Q: What does ML-r2SCAN+rVV10 give for Sr5Se4S in Immm?
A: The E(VB) − E(VB−1) is 0.001 eV.

Task: estimate the ML-DFT-r2SCAN result for K2Hf2UO8 in No. 2.
Answer: E(VB) − E(VB−1) 0.185 eV

Q: What does ML-r2SCAN+rVV10 give for ordered MgTe0.5S0.5 in No. 156?
A: The E(VB) − E(VB−1) is 0.005 eV.

Q: What does ML-r2SCAN+rVV10 give for H7C9SNO in No. 164?
A: The E(VB) − E(VB−1) is 0.004 eV.

Q: What does ML-r2SCAN+rVV10 give for Mg8AsP3Cl4 in No. 166?
A: The E(VB) − E(VB−1) is 0.000 eV.

Task: estimate the ML-r2SCAN+rVV10 result for PuO2(SO4) in No. 15.
Answer: E(VB) − E(VB−1) 0.017 eV

Task: estimate the ML-r2SCAN+rVV10 result for NaAuBr4 in No. 15.
Answer: E(VB) − E(VB−1) 0.002 eV

Q: What does ML-DFT-r2SCAN give for Rb2CdH4 in No. 62?
A: The E(VB) − E(VB−1) is 0.003 eV.